Estimates, from a fitted model

ML-estimated band gap [electron volts]:
RbIr₃SbO₈: 1.12
TlAs₃PbS₅.₄Te₀.₆: 1.53
Fe4Se3N2: 0.78
indium oxychloride: 4.07
RbTb₉(Cd₂Se₉)₂: 1.90
tetragonal Ag₂ZnSn₀.₀₅Ge₀.₉₅S₄ (I-4, #82): 2.47
Tl₁.₉Cs₀.₁TeI₆: 1.46
BiH₅₆C₂₄Br₉N₄: 2.45
ZnS₀.₉₃Se₀.₀₇: 3.44
Ho₂Tl₃CuSe₁₂: 1.03
orthorhombic Cu₂GeSe₂.₅S₀.₅ (Imm2, #44): 1.01
NaTb₉(Cd₂Se₉)₂: 1.96
BaO₆ReSr₂: 0.96
Cr2MnCuO6: 1.29
Li₆Si₂HgTe₈: 1.46
Na3BeSnP3: 1.48